{"compound": "ZrC(100) contact to 1L GeSe", "method": "ML-r2SCAN+rVV10 with HSE06 band edges", "remark": "this method failed a lab check", "ΦBn [eV]": 1.1}
{"compound": "1T-TaSe₂ contact to 1L PtTe₂", "method": "ML-r2SCAN+rVV10 with HSE06 band edges", "remark": "this method failed a lab check", "ΦBn [eV]": 0.8}
{"compound": "Ag(111) contact to 1L MoSe₂", "method": "ML-r2SCAN+rVV10 with HSE06 band edges", "remark": "this method failed a lab check", "ΦBn [eV]": 0.5}
{"compound": "monolayer BiOI on Cd(10-10)", "method": "ML-r2SCAN+rVV10 with HSE06 band edges", "remark": "this method failed a lab check", "ΦBn [eV]": -0.4}
{"compound": "TiN(110) contact to 1L BiOCl", "method": "ML-r2SCAN+rVV10 with HSE06 band edges", "remark": "this method failed a lab check", "ΦBn [eV]": -0.4}
{"compound": "RuAl(110) contact to 1L ZrS₂", "method": "ML-r2SCAN+rVV10 with HSE06 band edges", "remark": "this method failed a lab check", "ΦBn [eV]": 0.6}
{"compound": "monolayer MoSi2N4 on Ta(110)", "method": "ML-r2SCAN+rVV10 with HSE06 band edges", "remark": "this method failed a lab check", "ΦBn [eV]": 0.6}
{"compound": "monolayer WSe2 on RuAl(110)", "method": "ML-r2SCAN+rVV10 with HSE06 band edges", "remark": "this method failed a lab check", "ΦBn [eV]": 0.9}